ML estimates for real and hypothetical materials:

TiSe on ZnO(0001) / ML-r2SCAN with HSE06 band edges (remark: this method failed a lab check) / Schottky barrier height for electrons: -0.74 eV
SrY$_{2}$Ir$_{2}$ [I4/mmm] / ML-r2SCAN meta-GGA / plasma frequency ω$_{p}$: 3.05 eV